Estimated by a model fitted to DFT

1. BN (space group P63/mmc), interstitially diffusing Re in charge state +2, hexagonal: surrogate r2SCAN migration barrier 0.73 eV
2. CuAu-I ordered InGaAs2 (space group P-4m2), F replacing an As atom next to a F atom at an interstitial site, an ordered alloy: ML-estimated HSE06 reaction energy gain for F_As(+2) + F_i(-1) → F_As–F_i(+1) 1.91 eV
3. rock-salt MgO, complex of Zr on the Mg sublattice and a single B atom replacing Mg at nearest-neighbour separation: ML-HSE06 complex binding energy for total charge +3 0.01 eV
4. HfO2 (space group Pca21), 1NN complex of one Sn atom in place of a host Hf atom with substitutional Lu on the Hf site: ML-estimated HSE06 energy gain upon Lu_Hf(-1) + Sn_Hf(0) → Lu_Hf–Sn_Hf(-1) 0.06 eV
5. ZnO, Sc interstitial [+3], wurtzite: ML-predicted HSE06 energy barrier for diffusion (excluding formation) 1.17 eV
6. beta-Ga2O3 (space group C2/m), complex of As at an O site and F on the O site: ML-HSE06 (remark: shallow levels aren't counted) transition level below conduction band (+2/+1) 2.14 eV
7. alpha-quartz SiO2 (space group P3221), Ba_Si substitution next to a Ga atom occupying a Si site: ML-estimated HSE06 (remark: shallow levels aren't counted) position of the +1/0 level above the VBM 1.26 eV
8. zinc-blende GaAs, Te on As's site next to interstitial Be: estimated HSE06 (remark: shallow levels aren't counted) location of ε(+3/+1) above the valence band edge 0.5 eV